Estimated by a model fitted to DFT

compound  functional  remark  work of separation [J/m²]
Fm-3m Pt(111) on Fd-3m ZnAl2S4(100)  surrogate r2SCAN+rVV10  this method failed a lab check: work of separation  1.9
YScO₃(100) on top of Ga₂Te₅(101)  surrogate r2SCAN+rVV10  -  0.94
RuAl(110) on Sn-ended SrSnO3(010) (orthorhombic perovskite structure)  surrogate r2SCAN+rVV10  this method failed a lab check: a work of adhesion's change between two substrates  2.43
tetragonal PbTiO₃(100) on top of BeTe(110)  surrogate r2SCAN+rVV10  -  0.63